Surrogate-model predictions

formula  theory  remark  ideal work of separation [J m-2]
PaIr₃(111) deposited on TaN(10-11) (P-6m2)  ML-predicted r2SCAN+rVV10  -  4.6
Si(111) deposited on HfSiO₄(101)  ML-predicted r2SCAN+rVV10  -  1.1
Ni(001)/YSi(111) interface  ML-predicted r2SCAN+rVV10  this method has passed no lab check, and failed one on pairs that react  3.6
Mo₅Si₃(101) deposited on Ta₅B₆(010)  ML-predicted r2SCAN+rVV10  -  5.5
Li(100) deposited on LiBr(100)  ML-predicted r2SCAN+rVV10  this method failed a lab check: work of separation  0.3
Ir(111)/TiC(001) interface  ML-predicted r2SCAN+rVV10  this method has passed no lab check, and failed one on pairs that react  3.5
Pmmn CuTe(001) on P4/nmm LaSF(001)  ML-predicted r2SCAN+rVV10  this method failed a lab check: work of separation  0.4
Hf₅Te₄(110) deposited on TiSe(10-10)  ML-predicted r2SCAN+rVV10  -  0.6
tetragonal PbTiO₃(100) deposited on Sr₂PdO₃(101)  ML-predicted r2SCAN+rVV10  -  1.6
V₂B₃(010) deposited on Nb₃Sn(110)  ML-predicted r2SCAN+rVV10  -  5.1
SrHg(100) deposited on Te₂SO₇(010)  ML-predicted r2SCAN+rVV10  this method failed a lab check: work of separation  1.3
TaAs₂(10-1) deposited on Sc₂C(0001)  ML-predicted r2SCAN+rVV10  -  2.9